Estimates, from a fitted model

For each compound: ML-estimated ε_0; ML-estimated highest optical phonon frequency [cm⁻¹]; ML-estimated average atomic volume [Å³]
CsScV₂H₂O₈ 11 1791 14.4
InCr(GaO₃)₂ 12 739 10.9
B2Se3 6.3 903 22
BaLi₆Zr₃Ge₃O₁₆ 12 856 12.1
CaGe2Sr4Se2O11 11 826 15.3
NaMgVS4 9 485 22
Li₂TlI₃ 15 210 33
Sr₃Dy₄O₉ 19 659 15.7
Pnma NdYbO₃ 23 605 14.1
Ti₀.₂₅Zr₀.₂₅Hf₀.₂₅Sn₀.₂₁₂₅Se₀.₀₃₇₅O₂ 29 799 11.5
GdCrS3 21 372 18.5
Fd-3m Ge0.96O0.04 17 400 22
GdTiPO₆ 18 1113 12.0
SrGaBiO₄ 17 759 15.8
C2/m Ba2SmTaS6 39 415 25
C2/m Ba₂ZnTeO₆ 17 725 13.7